ML estimates for materials that may not exist

We ran ML-HSE06 on F_i in rhodium(III) fluoride (RhF3) [R-3c, #167] (remark: further charges may be stable) and found that its transition level above valence band (0/-1) is 1.80 eV. When Zr_Sr in SrZr4N6O24 [R-3, #148] is calculated with ML-HSE06 (remark: further charges may be stable), the transition level above valence band (0/-1) is 5.21 eV. When Mg on In's site in InGaP2 [R3m] is calculated with ML-DD-RSH-CAM (remark: further charges may be stable), the transition level above valence band (0/-1) is 0.03 eV. When Te_N in AgB3N2H6S [P-1, #2] is calculated with ML-HSE06 (remark: further charges may be stable), the transition level above valence band (0/-1) is 2.91 eV. When Vac_Gd in GdCa3Sb3 [Cc, #9] is calculated with ML-HSE06 (remark: further charges may be stable), the transition level above valence band (0/-1) is 0.00 eV. When Ga vacancy in Sr6YGa(BO3)6 [R-3] is calculated with ML-DD-RSH-CAM (remark: further charges may be stable), the transition level above valence band (0/-1) is 2.71 eV. When Vac_Ba in Zr2Ba3S7 [Cmcm, #63] is calculated with ML-r2SCAN with HSE06 band edges (remark: further charges may be stable), the transition level above valence band (0/-1) is 0.47 eV. When Cl_O in Li2SnI6O18 [P3, #143] is calculated with ML-HSE06 (remark: further charges may be stable), the transition level above valence band (0/-1) is 2.88 eV.